Surrogate-model predictions

Task: estimate the ML-estimated HSE06 result for Mg at a site normally held by Ga immediately neighbouring one Ba atom in place of a host Ga atom in wurtzite GaN.
Answer: energy gain upon Ba_Ga(+1) + Mg_Ga(0) → Ba_Ga–Mg_Ga(+1) 0.81 eV

Task: estimate the ML-estimated HSE06 result for Cr at an interstitial site as a nearest neighbour of Cu at an interstitial site in Si-I.
Answer: binding energy of the 0 complex 0.66 eV

Q: What does ML-HSE06 give for Sr on the Zr site paired with a W atom occupying a Zr site in HfZrO4 (Pc) (an ordered alloy)?
A: The charge-conserving binding energy for Sr_Zr(-2) + W_Zr(-3) → Sr_Zr–W_Zr(-5) is -0.56 eV.

Q: What does ML-HSE06 give for W at a site normally held by Hf directly beside W substituting for Hf in monoclinic HfO2 (P21/c)?
A: The E_B (neutral) is 0.17 eV.

Task: estimate the estimated HSE06 result for tungsten at a zirconium site beside arsenic at an oxygen site in baddeleyite (ZrO2).
Answer: charge-conserving binding energy for As_O(+2) + W_Zr(+2) → As_O–W_Zr(+4) -0.14 eV

Q: What does surrogate HSE06 give for an interstitial Cu atom directly beside a single S atom replacing As in CuAu-I ordered InGaAs2 (P-4m2) (an ordered alloy)?
A: The binding energy (positive if they attract) (S_As(+1) + Cu_i(+1) + 2 e⁻ → S_As–Cu_i(0)) is -0.17 eV.

Q: What does surrogate HSE06 give for Hf on Zn's site next to interstitial vanadium (V, which isn't a vacancy) in wurtzite ZnO (P63mc)?
A: The E_b (> 0 is attractive) for (Hf_Zn–vanadium_i)^{5+} formed from Hf_Zn^{2+} + vanadium_i^{3+} is -2.27 eV.

Q: What does ML-estimated HSE06 give for the first-neighbour pair formed by Ti substituting for Ge and Y at a site normally held by Ge in quartz-type GeO2?
A: The binding energy with pair and constituents neutral is 0.46 eV.

Q: What does ML-HSE06 give for Ag in place of one In atom next to a Zn atom occupying an In site in bixbyite In2O3?
A: The neutral-state association energy is 0.93 eV.

Q: What does ML-predicted HSE06 give for Nb substituting for Al paired with Zr on the Al site in alpha-Al2O3 (R-3c)?
A: The defect-pair binding energy for Nb_Al(+2) + Zr_Al(+1) → Nb_Al–Zr_Al(+3) is -0.71 eV.

Q: What does ML-HSE06 give for a nearest-neighbor pair of a Cr interstitial and substitutional Br on the O sublattice in α-quartz SiO2 (P3221)?
A: The association energy for Br_O(0) + Cr_i(0) → Br_O–Cr_i(0) is 1.35 eV.

Q: What does estimated DFT-HSE06 give for a vanadium dopant on a silicon site adjacent to interstitial hydrogen in 3C-silicon carbide (F-43m)?
A: The E_bind (energy released on pairing) for neutral defects is 1.89 eV.

Q: What does ML-estimated HSE06 give for an extra, interstitial chlorine atom next to an extra, interstitial fluorine atom in diamond?
A: The equilibrium binding energy at mid-gap is 2.46 eV.

Q: What does estimated HSE06 give for a single Sc atom replacing Be paired with P occupying one Be site at nearest-neighbour distance in wurtzite BeO?
A: The binding energy associated with P_Be(+1) + Sc_Be(+1) → P_Be–Sc_Be(+2) is -0.44 eV.

Task: estimate the ML-estimated HSE06 result for the C_La-Y_La pair in hexagonal La2O3 (P-3m1).
Answer: energy released by the reaction C_La(+3) + Y_La(0) → C_La–Y_La(+3) 0.48 eV

Task: estimate the ML-estimated HSE06 result for a complex of a N_B substitution and Sn substituting for B in h-BN (P63/mmc).
Answer: binding energy (Fermi level at the valence band's top) -0.57 eV